1L ZrNCl/HfTe₂ by ML-r2SCAN+rVV10 with HSE06 band edges (remark: this method failed a lab check) -> n-type barrier height 0.32 eV
1L PtSe₂/Ti (101̄1) by ML-r2SCAN+rVV10 with HSE06 band edges (remark: this method failed a lab check) -> n-type barrier height 1.68 eV
1L GaSe/TiC (100) by ML-r2SCAN+rVV10 with HSE06 band edges (remark: this method failed a lab check) -> n-type barrier height 1.04 eV
monolayer MoSi2N4 on Cu(111) by ML-r2SCAN+rVV10 with HSE06 band edges (remark: this method failed a lab check) -> n-type barrier height 0.60 eV
1L InSe/Cu (110) by ML-r2SCAN+rVV10 with HSE06 band edges (remark: this method failed a lab check) -> n-type barrier height 0.18 eV
1L phosphorene/Sn (100) by ML-r2SCAN+rVV10 with HSE06 band edges (remark: this method failed a lab check) -> n-type barrier height 0.45 eV
1L ZrNCl/TaSe₂ by ML-r2SCAN+rVV10 with HSE06 band edges (remark: this method failed a lab check) -> n-type barrier height 0.99 eV
1L PbI₂/NbN (100) by ML-r2SCAN+rVV10 with HSE06 band edges (remark: this method failed a lab check) -> n-type barrier height 0.09 eV
1L WS₂/HfN (100) by ML-r2SCAN+rVV10 with HSE06 band edges (remark: this method failed a lab check) -> n-type barrier height 0.29 eV
1L PtTe₂/Y (101̄0) by ML-r2SCAN+rVV10 with HSE06 band edges (remark: this method failed a lab check) -> n-type barrier height 1.18 eV
monolayer MoSSe (Se side down) on ZrSiTe by ML-r2SCAN+rVV10 with HSE06 band edges (remark: this method failed a lab check) -> n-type barrier height 1.32 eV
1L PbI₂/VSe₂ by ML-r2SCAN+rVV10 with HSE06 band edges (remark: this method failed a lab check) -> n-type barrier height 0.95 eV
1L MoSSe (S side down)/Cu₃Au (111) by ML-r2SCAN+rVV10 with HSE06 band edges (remark: this method failed a lab check) -> n-type barrier height 0.39 eV
1L SnS/Hf (0001) by ML-r2SCAN+rVV10 with HSE06 band edges (remark: this method failed a lab check) -> n-type barrier height 1.08 eV
1L GaS/Pt (110) by ML-r2SCAN+rVV10 with HSE06 band edges (remark: this method failed a lab check) -> n-type barrier height 1.03 eV
1L ZrSe₂/Os (0001) by ML-r2SCAN+rVV10 with HSE06 band edges (remark: this method failed a lab check) -> n-type barrier height 0.39 eV
monolayer Bi2Se3 on Cu(100) by ML-r2SCAN+rVV10 with HSE06 band edges (remark: this method failed a lab check) -> n-type barrier height -0.80 eV
1L PtS₂/Zn (101̄0) by ML-r2SCAN+rVV10 with HSE06 band edges (remark: this method failed a lab check) -> n-type barrier height 0.78 eV
1L SnS/Ir (100) by ML-r2SCAN+rVV10 with HSE06 band edges (remark: this method failed a lab check) -> n-type barrier height 0.80 eV
monolayer MoSSe (S side down) on Au(111) by ML-r2SCAN+rVV10 with HSE06 band edges (remark: this method failed a lab check) -> n-type barrier height 0.44 eV
1L α-In₂Se₃ (tetrahedral In down)/Mg (0001) by ML-r2SCAN+rVV10 with HSE06 band edges (remark: this method failed a lab check) -> n-type barrier height 0.07 eV
1L SnSe/Sc (101̄0) by ML-r2SCAN+rVV10 with HSE06 band edges (remark: this method failed a lab check) -> n-type barrier height 0.60 eV
1L ZrSe₃/ZrC (100) by ML-r2SCAN+rVV10 with HSE06 band edges (remark: this method failed a lab check) -> n-type barrier height 0.40 eV
1L phosphorene/Co (0001) by ML-r2SCAN+rVV10 with HSE06 band edges (remark: this method failed a lab check) -> n-type barrier height 0.57 eV
1L ZrSe₂/TaSe₂ by ML-r2SCAN+rVV10 with HSE06 band edges (remark: this method failed a lab check) -> n-type barrier height 0.64 eV
1L ZrS₂/Tl (0001) by ML-r2SCAN+rVV10 with HSE06 band edges (remark: this method failed a lab check) -> n-type barrier height 0.28 eV
monolayer PtS2 on TiSe2 by ML-r2SCAN+rVV10 with HSE06 band edges (remark: this method failed a lab check) -> n-type barrier height 1.18 eV
1L PtS₂/Td-MoTe₂ by ML-r2SCAN+rVV10 with HSE06 band edges (remark: this method failed a lab check) -> n-type barrier height 0.71 eV
1L MoSSe (Se side down)/Ni (100) by ML-r2SCAN+rVV10 with HSE06 band edges (remark: this method failed a lab check) -> n-type barrier height 0.94 eV
1L ZrS₃/Ru (0001) by ML-r2SCAN+rVV10 with HSE06 band edges (remark: this method failed a lab check) -> n-type barrier height 0.19 eV
1L PtTe₂/Zn (101̄0) by ML-r2SCAN+rVV10 with HSE06 band edges (remark: this method failed a lab check) -> n-type barrier height 0.70 eV
1L HfSe₂/TiN (100) by ML-r2SCAN+rVV10 with HSE06 band edges (remark: this method failed a lab check) -> n-type barrier height 0.14 eV